Crystal & Space group & Case & Method & Remark & Result \\
\hline
Te$_{68}$As$_{27}$Si$_5$ glass & - & - & ML-r2SCAN+rVV10 & a learned potential made the glass & density 5.3 g/cm³ \\
Pt3RhSi8 & Pm-3m & (110) surface & ML-RPBE & - & adsorption energy of H by RPBE -0.2 eV \\
diamond(111) covered by Ta$_3$Sn & - & - & ML-r2SCAN with HSE06 band edges & this method failed a lab check & electron barrier 4.0 eV \\
hexagonal ScMn$_6$P$_4$ & No. 187 & - & ML-r2SCAN & - & estimated band gap 0.0 eV \\
orthorhombic Na$_3$AsO(VO$_4$)$_2$ & No. 19 & - & ML-r2SCAN & - & mean electron effective mass 18 electron masses \\
interface of In$_x$Ga$_{1-x}$As (x = 0.6875) with AlAs$_{1-x}$Sb$_x$ (x = 0.4375), strained to In$_{0.75}$Al$_{0.25}$As (001) & - & - & ML-HSE06 with spin–orbit coupling & this method failed a lab check & electron barrier from the first layer into the second 1.0 eV \\
S$_{66}$Ge$_{27}$Si$_7$ glass & - & - & ML-HSE06 & a learned potential made the glass & estimated gap without tail states 3.1 eV \\
hexagonal Sc$_2$LaZr$_6$ & No. 191 & - & ML-r2SCAN & - & bulk modulus 72 GPa \\
interface of AlAs$_{1-x}$Sb$_x$ (x = 0.0625) with In$_x$Ga$_{1-x}$As (x = 0.125), strained to GaAs (001) & - & - & ML-HSE06 with spin–orbit coupling & this method failed a lab check & hole barrier from the first layer into the second -0.5 eV \\
orthorhombic SrCaMgAsP & No. 36 & - & ML-r2SCAN and r2SCAN+rVV10 & - & electronic permittivity 7.4 \\
orthorhombic Ba$_3$Ca$_9$LaPd$_2$Pt$_6$ & No. 71 & - & ML-r2SCAN+rVV10 & - & plasma frequency 2.3 eV \\
SrTiNb2O8 & Pm & (001) surface & ML-r2SCAN & - & surface energy 0.8 J/m² \\
CdO3Sr & R-3, rhombohedral & strontium interstitial, in the growth that favours it most & ML-r2SCAN with HSE06 band edges & further charges may be stable & formation energy with Fermi level in mid gap 3.2 eV \\
Rb4PbCl6 & R-3c & (11-20) surface & ML-RPBE & - & adsorption energy of Cl by RPBE 0.6 eV \\
orthorhombic Al$_2$Mo$_3$O$_{12}$ & - & substitutional Co on the Al site & ML-HSE06 & further charges may be stable & transition level above valence band (+1/0) 0.5 eV \\
Al$_{0.55}$B$_{0.27}$Si$_{0.18}$O$_{0.7}$N$_{0.59}$ glass & - & - & ML-r2SCAN+rVV10 & a learned potential made the glass & density 2.8 g/cm³ \\
orthorhombic ThCoC$_2$ & No. 38 & - & ML-r2SCAN & - & formation energy -0.3 eV per atom \\
β-Ga$_2$O$_3$(100) covered by MoNi$_3$ & - & - & ML-r2SCAN & - & interface energy 2.2 J/m² \\
monoclinic Fr$_4$Ir$_4$Rh$_4$Ge$_3$SiAs$_4$ & No. 5 & (010) slab & an ML model of the study of adsorption in HSE06+D4 (starting from r2SCAN+rVV10's structures) & - & adsorption energy of CO by HSE06+D4 -0.5 eV \\
Ca4Se3S & R3m & (11-20) surface & ML-r2SCAN+rVV10 & - & ionization potential 5.3 eV \\
fcc Cu & - & isolated Ba impurity & ML-r2SCAN & - & heat of solution from its element 4.3 eV \\
Te$_{51}$Ga$_{43}$Sn$_6$ glass & - & - & ML-r2SCAN+rVV10 & a learned potential made the glass & formation energy -0.3 eV/atom \\
Ti$_3$C$_2$Cl$_2$ contact to 1L BiOBr & - & - & ML-r2SCAN+rVV10 & - & unrelaxed work of separation 0.2 J/m² \\
orthorhombic GeO & No. 19 & - & ML-HSE06 & - & electronic permittivity 6.1 \\
La$_3$Nb on a ZrO$_2$ substrate & - & - & ML-r2SCAN & a learned potential made the glass & unrelaxed work of separation 3.7 J/m² \\
interface of Zn$_x$Cd$_{1-x}$Se (x = 0.8125) with In$_{0.1875}$Al$_{0.0625}$Ga$_{0.75}$As, strained to InP (001) & - & - & ML-HSE06 with spin–orbit coupling & this method failed a lab check & electron barrier from the first layer into the second -0.3 eV \\
monoclinic KAgZrSeS$_2$ & No. 11 & - & ML-r2SCANh & - & electronic permittivity 6.2 \\
orthorhombic Rh2Ag2Nd & Pmmn, #59 & - & ML-r2SCAN & - & shear modulus 38 GPa \\
SiO$_2$-MgO-Y$_2$O$_3$ glass (35 mol% MgO and 13 mol% Y$_2$O$_3$, balance SiO$_2$) & - & - & an ML model of a learned potential & - & density 3.3 g/cm³ \\
Se$_{37}$Ge$_{34}$Te$_{17}$Sb$_{12}$ glass & - & - & an ML model of a learned potential & - & density 5.0 g/cm³ \\
interface of In$_x$Al$_{1-x}$N (x = 0.25) with In$_x$Ga$_{1-x}$N (x = 0.375), strained to GaN (0001) & - & - & ML-HSE06 with spin–orbit coupling & this method failed a lab check & electron barrier from the first layer into the second -1.0 eV \\
monoclinic Li$_3$Dy$_2$(BO$_3$)$_3$ & No. 14 & (100) slab & ML-r2SCAN & - & surface energy 0.9 J/m² \\